* graphite–SnS₂ monolayer interface: ML-r²SCAN+rVV10 with HSE06 band edges (remark: this method failed a lab check) electron barrier 0.2 eV
* Lu3Mn on amorphous HfSiO4: ML-r²SCAN (remark: a learned potential made the glass; this method failed a lab check) effective work function 3.7 eV
* glassy Mg₀.₃₉Zn₀.₃₇Al₀.₁₄In₀.₁O₁.₁₂: ML-r²SCAN+rVV10 (remark: a learned potential made the glass) formation energy -2.3 eV/atom
* Ti₂Nb₃NiSn₄Pd₂ (P2/m, monoclinic): ML-r²SCAN resistivity at 300 K 70 μΩ cm
* Ac3Au3Sb4 (I-43d): ML-r²SCAN, quasi-harmonic to first order mean linear thermal expansion at 300 K by r2SCAN 14 10⁻⁶/K
* Sr₃Dy₆Pt₂O₁₆ (C2/c, monoclinic): ML-r²SCAN static permittivity 15
* monoclinic MoO₂(10-1)/MgS(100) contact, fit 2: ML-r²SCAN+rVV10 with HSE06 band edges (remark: this method failed a lab check) electron barrier 3.0 eV
* BaCa₂Po₃ (Immm, orthorhombic): ML-r²SCAN+rVV10 energy of formation -1.7 eV per atom
* Al₀.₄₃₇₅In₀.₅₆₂₅P–In₀.₁₈₇₅Al₀.₆₈₇₅Ga₀.₁₂₅P heterointerface, pseudomorphic on GaAs(001): ML-HSE06 with spin–orbit coupling (remark: this method failed a lab check) hole barrier from the first layer into the second 0.1 eV
* CaHg₂O₃ (P6₃/mcm, hexagonal), (11-22) facet: ML-r²SCAN surface energy 0.5 J/m²
* two-layer Sb₂Se₂O slab: ML-r²SCAN+rVV10 (remark: this method failed a lab check) work of separation 0.33 J/m²
* Nb₃Au/GaAs(110) stack: ML-r²SCAN with HSE06 band edges (remark: this method failed a lab check) electron barrier 0.6 eV
* Sr₄Sb₂₅O₄₀ (P2/m, monoclinic), (001) facet: ML-r²SCAN work function 4.2 eV
* YNi₄Sn (F-43m, cubic), (100) facet: an ML model of the study of adsorption in HSE06 (starting from r²SCAN's structures) adsorption energy of H by HSE06 -0.7 eV
* GdTeAt (Pmmn, orthorhombic): ML-r²SCAN energy of formation -1.5 eV per atom
* WB₃₁N₃₂ (C2, monoclinic): ML-r²SCAN+rVV10 mean electron mass 3 electron masses
* MnPoTeRh₂Se₅ (C2, monoclinic), (130) facet: an ML model of the study of adsorption in HSE06+D4 (starting from r²SCAN's structures) adsorption energy of H by HSE06+D4 -0.3 eV
* Ba₃SrS₄ (P4/mmm, tetragonal), (101) facet: ML-r²SCAN ionization potential 4.4 eV
* amorphous SiO2/HfO2 with an oxide layer of 75% Eu and 25% Ba: ML-r²SCAN (remark: a learned potential made the glass; this method failed a lab check; the HfO2 is largely crystalline) threshold shift -0.71 V
* SnO₂ (Fm-3m, cubic), (100) facet, from the bulk band edges: ML-r²SCAN ionization potential 8.3 eV
* monolayer PbI2 on Ir(111): ML-r²SCAN+rVV10 with HSE06 band edges (remark: this method failed a lab check) electron barrier 0.4 eV
* Ca₂PaP₃ (Immm, orthorhombic): ML-r²SCAN+rVV10 static permittivity 31
* Ta₂VCr₃ (P6₃/mmc, hexagonal), neutral vacant Cr site, Cr-rich chemical potentials: ML-r²SCAN defect formation energy 2.9 eV
* Pb₀.₅Sr₀.₅GeO₃–SrSnO₃ heterointerface, pseudomorphic on CaTiO₃(001): an ML model of a dielectric-dependent hybrid with spin–orbit coupling (remark: this method failed a lab check) electron barrier from the first layer into the second 2.0 eV